| compound | space group | functional | remark | result |
|---|---|---|---|---|
| PbZr0.75Hf0.25O3/BiScO3 on K0.5Ag0.5TaO3(001) | - | an ML model of a dielectric-dependent hybrid with spin–orbit coupling | this method failed a lab check | CBO (second layer − the first layer) 0.49 eV |
| cubic intermetallic SrCaPtBi | #216 | ML-r2SCAN+rVV10 | without LO-TO splitting | ω_max(Γ) 151 1/cm |
| monoclinic AgCuSnTe3 (silver copper tin telluride) | #12 | ML-r2SCAN+rVV10 | - | formation energy per atom -0.07 eV atom⁻¹ |
| trigonal intermetallic PdPtAu | #156 | ML-r2SCAN, from the Fermi surface | - | average unscreened plasma frequency 6.47 eV |
| film of PbS (100) [Fm-3m] on AgAlTe2 (101) [I-42d] | - | ML-r2SCAN+rVV10 | this method failed a lab check | ideal work of separation 0.40 J m⁻² |
| Hf3MoF11 | P21/c | ML-r2SCAN and r2SCAN+rVV10 | - | electronic dielectric constant 3.23 |
| orthorhombic NpHCl3 | #51 | ML-r2SCAN+rVV10 | - | effective mass of electrons 17.6 m0 |
| a-HfSiO4 with a crystalline AgTi metal gate, with 4.5 interfacial O atoms per nm² | - | ML-r2SCAN | a learned potential made the glass; this method failed a lab check | EWF 4.15 eV |